Estimated by a model fitted to DFT

wurtzite GaN [P63mc], nearest-neighbor pair of an Y_Ga substitution and an As atom occupying a N site; ML-predicted HSE06; binding energy when E_F lies at the conduction band's bottom: -0.37 eV
Hf0.5Zr0.5O2 in hafnia's polar orthorhombic form, with Hf and Zr in alternate (001) planes, Lu on Zr's site next to W on Hf's site; estimated HSE06; fixed-charge binding energy (q = 0): 0.32 eV
GaInO4Zn [P2/m, monoclinic], Sn atom occupying a Zn lattice site adjacent to an interstitial vanadium atom, ordered mixed crystal; surrogate HSE06; pair binding energy (energy cost of separating the pair) for E_F at the CBM: 0.68 eV
ZrSiO4 [I41/amd], complex of rhenium on the silicon site and a cobalt atom at an interstitial site; ML-estimated HSE06; binding energy with the Fermi level at the valence band's top: -2.37 eV
alpha-BeO, interstitial Cr next to interstitial Fe; ML-HSE06; fixed-charge binding energy (q = +2): 0.04 eV
α-quartz GeO2 [P3121], Sr at a site normally held by Ge in the first coordination shell of one Zr atom in place of a host Ge atom; estimated HSE06; charge-neutral pair binding energy: 0.9 eV
bixbyite In2O3, Be on In's site next to Si on In's site; ML-estimated HSE06; fixed-charge binding energy (q = +2): 0.76 eV
α-Al2O3, In_Al-Si_Al pair; estimated HSE06; binding energy (attraction positive) for In_Al(0) + Si_Al(-1) → In_Al–Si_Al(-1): 0.63 eV
zinc-blende ZnSe, Na_Zn-Sc_Zn complex; ML-predicted HSE06; energy lowering upon pairing, Na_Zn(-1) + Sc_Zn(+1) → Na_Zn–Sc_Zn(0): 0.4 eV
2H-MoS2, Hf substituting for Mo in the first coordination shell of a single Ta atom replacing Mo; ML-predicted HSE06; neutral-state association energy: -0.03 eV
4H-SiC [P63mc], antimony replacing a carbon atom paired with tellurium in place of one silicon atom; estimated HSE06; complex binding energy with E_F at the conduction band's bottom: 0.36 eV
rhombohedral LaAlO3 [R-3c], yttrium replacing an aluminum atom beside selenium replacing an oxygen atom; estimated HSE06; binding energy (positive if they attract) (Fermi level at mid-gap): 0.16 eV
alpha-quartz SiO2, As_O substitutional defect paired with an interstitial K atom at nearest-neighbour distance; ML-estimated HSE06; binding energy (positive if they attract) (As_O(-1) + K_i(+1) → As_O–K_i(0)): 1.6 eV
monoclinic HfO2 [P21/c], Mn atom occupying a Hf site beside C at an O site; surrogate HSE06; pair binding energy for a Fermi level at the host's own trapped hole's level: -0.39 eV
bulk 2H-WSe2, Al on W's site next to Ti on W's site; ML-predicted HSE06; Fermi-level-dependent binding energy at the conduction band's bottom: -1.77 eV
c-BN, Al on the B sublattice with P on the N sublattice as its nearest neighbour; ML-estimated HSE06; binding energy (positive if they attract) (Fermi level at mid-gap): -0.91 eV